Machine-learning estimates for materials that may not exist (not first-principles results):

Cu2Au5In (space group I4/mmm) | ML-DFT (r2SCAN) | elastic constant (C44) 39.0 GPa
Ba2Ca2Cu3C5 (space group C2/m) | ML-DFT (r2SCAN) | elastic constant (C44) 20.2 GPa
Ba2Sn4Pd3Au3 (space group R-3m) | ML-DFT (r2SCAN) | elastic constant (C44) 20.3 GPa
Gd3Mg2V2 (space group Cmmm) | ML-DFT (r2SCAN) | elastic constant (C44) 33.2 GPa